Estimated by a model fitted to DFT

When TiO2(101) (I41/amd) on a TiNiSn(110) (F-43m) substrate is calculated with ML-r2SCAN+rVV10, the work of separation per unit area is 1.67 J/m². We ran ML-r2SCAN+rVV10 on P-6m2 TaN(11-20) on P4/mmm CoPt(101) and found that its work of separation per unit area is 3.3 J/m². When Ru(10-11) (P63/mmc) on a Ba3P2O8(0001) (R-3m) substrate is calculated with ML-r2SCAN+rVV10 (remark: this method failed a lab check: work of separation), the work of separation per unit area is 0.78 J/m². We ran ML-r2SCAN+rVV10 on NbPd3(001) (I4/mmm) on a VNi3(001) (I4/mmm) substrate and found that its work of separation per unit area is 5.04 J/m².